Q: What does ML-r²SCAN give for the (103) facet of sodium gadolinium selenide (NaGd$_{2}$Se$_{3}$) [Immm]?
A: The work function is 2.70 eV.